Ba3Sb2 (space group I-42d) was studied in ML-DFT-r2SCAN, where its electronic part of the relative permittivity at the r²SCAN level equals 9.6. C10H11NO2 (space group P21) was studied in ML-DFT-HSE06, where its clamped-ion dielectric permittivity ε(∞) equals 2.76. Within ML-DFT-HSE06, La2NCl3 (space group Pbcn) is found to have a clamped-ion dielectric permittivity ε(∞) of 4.06. Within ML-r2SCAN and r2SCAN+rVV10, Cr3MoP2N6O32 (space group P21/c) is found to have a clamped-ion dielectric permittivity ε(∞) of 3.18. Sr2Nb2O7 (space group Ima2) was studied in ML-DFT-r2SCAN, where its electronic part of the relative permittivity at the r²SCAN level equals 4.56. Within ML-DFT-HSE06, BaMg5As4 (space group P-3m1) is found to have a clamped-ion dielectric permittivity ε(∞) of 8.5. Within ML-r2SCAN+U and HSE06, LiNiVO4 (space group Cmcm) is found to have a clamped-ion dielectric permittivity ε(∞) of 4.09. Within ML-DFT-HSE06, C6H8FNO2 (space group P41) is found to have a clamped-ion dielectric permittivity ε(∞) of 2.37. Within ML-DFT-HSE06, HfSn7O13 (space group Pmm2) is found to have a clamped-ion dielectric permittivity ε(∞) of 4.66. Within ML-DFT-r2SCAN, Sr3NiO4 (space group Cmmm) is found to have a clamped-ion dielectric permittivity ε(∞) of 4.22. Li6V6HCl18 (space group P1) was studied in ML-DFT-HSE06, where its clamped-ion dielectric permittivity ε(∞) equals 3.19. Within ML-DFT-r2SCAN, Fe2In4O9 (space group P-3c1) is found to have a clamped-ion dielectric permittivity ε(∞) of 5.08. Be5In4Ir6Se20 (space group Pmmn) was studied in ML-DFT-r2SCAN, where its clamped-ion dielectric permittivity ε(∞) equals 10.9. NdBN2 (space group Fmm2) was studied in ML-r2SCAN and r2SCAN+rVV10, where its clamped-ion dielectric permittivity ε(∞) equals 6.38. Within ML-DFT-HSE06, YAs3S6 (space group P21/m) is found to have a clamped-ion dielectric permittivity ε(∞) of 8.8. Within ML-DFT-r2SCAN, Al2GeS (space group I-42d) is found to have a clamped-ion dielectric permittivity ε(∞) of 8.9.